Learned estimates of DFT results for materials that may not exist

SrHfO3/KTa0.5Nb0.5O3 interface, pseudomorphic on SrTiO3(001) | an ML model of a dielectric-dependent hybrid with spin–orbit coupling (remark: this method failed a lab check) | Ev(first layer) - Ev(second layer) -0.2 eV